Machine-learning estimates, not calculations

{"formula": "MgGeP2(110) (I-42d) covered by PrH2(110) (Fm-3m)", "xc": "estimated r2SCAN+rVV10", "remark": "this method failed a lab check: work of separation", "work of separation [J/m²]": 1.79}
{"formula": "I4/mmm Pt2Si(100) on P42/mnm TaO2(100)", "xc": "estimated r2SCAN+rVV10", "work of separation [J/m²]": 1.09}
{"formula": "ZrO2(001) (P42/nmc) covered by YZn(111) (Pm-3m)", "xc": "estimated r2SCAN+rVV10", "remark": "this method failed a lab check: work of separation", "work of separation [J/m²]": 1.64}
{"formula": "CaCN2(01-12) (R-3m) covered by Sc3InN(110) (Pm-3m)", "xc": "estimated r2SCAN+rVV10", "remark": "this method failed a lab check: work of separation", "work of separation [J/m²]": 1.26}
{"formula": "SrO-terminated SrTiO3(001)/RuAl(110) interface", "xc": "estimated r2SCAN+rVV10", "remark": "this method failed a lab check: a work of adhesion's change between two substrates", "work of separation [J/m²]": 0.85}
{"formula": "GaP(110) (F-43m) covered by HfGe2(001) (Cmcm)", "xc": "estimated r2SCAN+rVV10", "remark": "this method failed a lab check: work of separation", "work of separation [J/m²]": 1.1}
{"formula": "P63/mmc Zr3Al3C5(0001) on P42/mnm MoO2(101)", "xc": "estimated r2SCAN+rVV10", "work of separation [J/m²]": 3.25}
{"formula": "P21/m HfSe3(10-1) on Cmcm NaAlF4(010)", "xc": "estimated r2SCAN+rVV10", "work of separation [J/m²]": 0.28}
{"formula": "ZnSnF6(01-12) (R-3) covered by ScNi2(111) (Fd-3m)", "xc": "estimated r2SCAN+rVV10", "remark": "this method failed a lab check: work of separation", "work of separation [J/m²]": 3.38}
{"formula": "LaB6(111)/Cr(110) interface", "xc": "estimated r2SCAN+rVV10", "remark": "this method has passed no lab check, and failed one on pairs that react", "work of separation [J/m²]": 3.12}
{"formula": "GdAlO3(100) (Pnma) covered by NdAlO3(10-14) (R-3c)", "xc": "estimated r2SCAN+rVV10", "work of separation [J/m²]": 3.25}
{"formula": "CuAl2(211) (I4/mcm) covered by Y4C5(010) (Pbam)", "xc": "estimated r2SCAN+rVV10", "work of separation [J/m²]": 2.64}
{"formula": "Mo(100) (Im-3m) covered by VB(001) (Cmcm)", "xc": "estimated r2SCAN+rVV10", "work of separation [J/m²]": 5.46}
{"formula": "Co2AlSi2(01-11) (P-3m1) covered by FePd(001) (P4/mmm)", "xc": "estimated r2SCAN+rVV10", "work of separation [J/m²]": 5.18}
{"formula": "C2/m TaAs2(20-1) on Cmcm YSi(111)", "xc": "estimated r2SCAN+rVV10", "work of separation [J/m²]": 2.29}
{"formula": "TiO2(110) (P42/mnm) covered by NbP(101) (I41md)", "xc": "estimated r2SCAN+rVV10", "remark": "this method failed a lab check: work of separation", "work of separation [J/m²]": 0.88}
{"formula": "ZnCl2(010) (Pna21) covered by InSb(110) (F-43m)", "xc": "estimated r2SCAN+rVV10", "work of separation [J/m²]": 0.52}
{"formula": "Sb(0001) on LiYF4(112) (scheelite structure)", "xc": "estimated r2SCAN+rVV10", "remark": "this method failed a lab check: a work of adhesion's change between two substrates", "work of separation [J/m²]": 0.23}
{"formula": "Fm-3m ThP(100) on P42/mnm MgSb2O6(001)", "xc": "estimated r2SCAN+rVV10", "remark": "this method failed a lab check: work of separation", "work of separation [J/m²]": 3.45}
{"formula": "HfB2(10-11) (P6/mmm) covered by CaTi2O4(001) (Cmcm)", "xc": "estimated r2SCAN+rVV10", "work of separation [J/m²]": 2.05}
{"formula": "BiInO3(100) (Pna21) covered by CoPt(001) (P4/mmm)", "xc": "estimated r2SCAN+rVV10", "remark": "this method failed a lab check: work of separation", "work of separation [J/m²]": 2.05}
{"formula": "Im-3m K(110) on Pnnm NiSb2(010)", "xc": "estimated r2SCAN+rVV10", "work of separation [J/m²]": 1.21}
{"formula": "Cu(111) (Fm-3m) covered by YIr2(111) (Fd-3m)", "xc": "estimated r2SCAN+rVV10", "work of separation [J/m²]": 3.11}
{"formula": "ZrRh3(100) (Pm-3m) covered by Zr3Si(100) (P42/n)", "xc": "estimated r2SCAN+rVV10", "work of separation [J/m²]": 4.94}
{"formula": "La2O2S(0001) (P-3m1) covered by Cu3Al(021) (Pmmn)", "xc": "estimated r2SCAN+rVV10", "remark": "this method failed a lab check: work of separation", "work of separation [J/m²]": 1.06}
{"formula": "BaNiO3(10-10) (P63/mmc) covered by K2HgO2(110) (I4/mmm)", "xc": "estimated r2SCAN+rVV10", "work of separation [J/m²]": 0.51}
{"formula": "Ce(001) on YAlO3(010) (orthorhombic perovskite structure)", "xc": "estimated r2SCAN+rVV10", "remark": "this method failed a lab check: a work of adhesion's change between two substrates", "work of separation [J/m²]": 2.91}
{"formula": "Fm-3m TiC(100) on Fd-3m La2Sn2O7(100)", "xc": "estimated r2SCAN+rVV10", "remark": "this method failed a lab check: work of separation", "work of separation [J/m²]": 0.84}
{"formula": "SnO(001)/In(101) interface", "xc": "estimated r2SCAN+rVV10", "remark": "this method failed a lab check: a work of adhesion's change between two substrates", "work of separation [J/m²]": 0.36}
{"formula": "Rb2CaH4(001) (I4/mmm) covered by Er2O2Se(0001) (P-3m1)", "xc": "estimated r2SCAN+rVV10", "work of separation [J/m²]": 0.26}
{"formula": "Pnma ZrGe(001) on Pbam Ru5Si3(110)", "xc": "estimated r2SCAN+rVV10", "work of separation [J/m²]": 3.62}
{"formula": "P4/mmm TiAl(001) on P63/mmc CuS(0001)", "xc": "estimated r2SCAN+rVV10", "work of separation [J/m²]": 5.17}